formula  symmetry  system  method  remark  result
Sb  R-3m  dilute Ti solute  ML-r2SCAN+rVV10  -  impurity solution energy relative to its pure element 0.70 eV
ZnTe(100) covered by NiGe(001)  -  -  ML-r2SCAN+rVV10  this method failed a lab check  separation work 1.02 J m⁻²
Ga36SbN35  P3m1, trigonal  N–Ga antisite pair, charge: 0  ML-DFT-r2SCAN  -  swap energy ΔE_swap for two nearby atoms 10.02 eV
bismuth ferrite  C2/c, monoclinic  -  ML-DFT-r2SCAN  -  static relative permittivity 51.8
Cs4TlSr2BiF12  P2_1/m, monoclinic  -  ML-DFT-HSE06  -  predicted electronic band gap 5.44 eV
Cs3SrBiZrTe3  P-1, triclinic  -  ML-DFT-r2SCAN  -  average LTC at 300 K excluding isotope scattering, from r2SCAN Boltzmann transport calculations 0.251 W/(m·K)
Zn3BeTe4  P-43m, cubic  Al incorporated on the Be sublattice (Al_{Be}), in the growth that favours it most  ML-r2SCAN+rVV10 with HSE06 band edges  further charges may be stable  ΔH_f (E_F = E_VBM + E_g/2) 0.46 eV
Zn3Sb4Ni6F6  I-43m, cubic  Sb–Zn antisite pair, charge: 0  ML-DFT-r2SCAN  -  swap energy ΔE_swap for two nearby atoms 1.94 eV